Surrogate-model predictions for known or invented materials (not first-principles results).

## orthorhombic yttrium oxide nitrate in Pcca
ML-r²SCAN+rVV10 results
F_vib(50 K): 94.8 meV atom⁻¹

## triclinic In2CrS4 in P-1
ML-r²SCAN+rVV10 results
F_vib(50 K): 34.9 meV atom⁻¹

## rhombohedral MoPdF6 in R-3
ML-r²SCAN+U results
F_vib(50 K): 49.9 meV atom⁻¹

## hexagonal Ca3Pr3(BO3)5 in P6_3mc
ML-r²SCAN results
F_vib(50 K): 91.7 meV atom⁻¹